Estimates, from a fitted model

Columns: ML-estimated formation enthalpy [eV/atom]; ML-estimated thermal conductivity [W/(m K)]; ML-estimated Young's modulus [GPa]
Sm2InCo2 -0.33, 5.9, 89
NaAg2O2 -0.62, 1.77, 46.6
IrBi3 -0.13, 2.33, 84
LaCu -0.15, 20.1, 39.8
Li2SO3 -2.01, 2.47, 57
RbCu3Se2 -0.54, 0.65, 41.0
La3In0.9Li0.1Hf0.92 -0.31, 1.06, 59
TiFe2In -0.19, 12.8, 178